Provenance: each value below was estimated by a machine-learned model emulating the named method, and none was calculated or measured. Some random noise has been added.

The entry for the Rh(111)/tetragonal zirconia-type HfO2(001) stack with F at an areal density of 11.8 nm^-2 between the layers (remark: not checked against measurements) records the ML-r2SCAN work of separation (relaxed, with the impurity staying on whichever surface gives the lower energy) as 0.6 J/m².
With the ML-HSE06 functional, the pairing energy (isolated neutral defects minus neutral pair, positive if bound) for the nearest-neighbour configuration of the Ti-on-Ge substitution and substitutional Ga in germanium works out to about -0.1 eV.
For a system consisting of Au at an interstitial site paired with Se on the O sublattice at nearest-neighbour distance in bixbyite Sc2O3, the ML-HSE06 pairing energy (isolated neutral defects minus neutral pair, positive if bound) is 0.25 eV.
The ML-HSE06 functional places the binding energy (separated minus paired, all defects neutral) for Ti substituting for Ge adjacent to the Li_Ge substitutional defect in Ge at about 1.6 eV.
If you need the dopant segregation energy (best interface site relative to the semiconductor interior, negative if the interface is preferred) for the Ni interstitial at the plane of contact between Mo3Si and Si(111) (remark: an idealized interface), ML-r2SCAN gives -1.31 eV.
In the ML-r2SCAN description of delafossite-type PtCoO2(11-20) covered first with a sheet density of 1.4e15 H atoms per cm² and then with Tl(0001) (remark: not checked against measurements), the interfacial work of separation is 0.84 J/m².
The entry for the nearest-neighbour configuration of vanadium substituting for Zn and a single W interstitial in ZnS records the ML-HSE06 defect-pair binding energy (all species neutral, positive for attraction) as about 2.2 eV.
Modelling a defect pair in silicon with Be on the Si sublattice next to an interstitial F atom with ML-HSE06, one finds that the binding energy (separated minus paired, all defects neutral) is 2.1 eV.
Turning to an extra Mo atom between lattice sites adjacent to the As-on-Te substitution in CdTe, the ML-HSE06 pair stabilization energy (energy saved by combining two neutral defects into a neutral complex) amounts to 1.5 eV.
For reference, the ML-HSE06 neutral-state binding energy for a defect pair in GaP with a single Si atom replacing P next to the Te_P substitutional defect is 2.0 eV.
At the ML-r2SCAN+rVV10 level, the relaxed work of adhesion for a film of Pd(111) on Al-ended γ-LiAlO2-type LiAlO2(101) with 2.4 atoms of S per square nanometre at the interface (remark: this method failed a lab check: a work of adhesion's change between two substrates) is 1.06 J/m2.
The entry for the complex formed when a single Ti interstitial joins the vacancy-centred TeV cluster in Ge records the ML-HSE06 trap binding energy (last interstitial only, all species neutral, positive if trapped) as 2.53 eV.
Note that the ML-r2SCAN interfacial segregation energy for an extra Hf atom between lattice sites at the plane of contact between RhSn and Si(111) (remark: an idealized interface) is -3.2 eV.
The value we adopt for the ML-r2SCAN relaxed work of adhesion of the Pd(001)/β-silicon nitride-type Si3N4(0001) interface with 2.7e14 atoms/cm² of O (remark: not checked against measurements) is about 1.39 J/m².
Going by ML-HSE06, the binding energy (separated minus paired, all defects neutral) for the As_Si substitutional defect and La at a site normally held by Si side by side in SiGe, ordered as zinc blende (the real alloy is random) should be 1.3 eV.
For a system consisting of a complex of the S monovacancy and one Cr atom in an interstitial position at nearest-neighbour separation in zinc-blende ZnS, the ML-HSE06 defect binding energy (pair and separate parts all uncharged, positive means bound) is 2.1 eV.
The ML-HSE06 data give the pair stabilization energy (energy saved by combining two neutral defects into a neutral complex) for the 1NN complex of the Sc-on-Ge substitution with an interstitial N atom in SiGe as 2.5 eV.
